Machine-learning estimates, not calculations

With ML-predicted hybrid DFT (HSE06), we obtain for the W$_{Hf}$-Cu$_{i}$ complex in monoclinic HfO$_2$ (remark: shallow levels aren't counted) a transition level above valence band (0/-1) of 4.86 eV.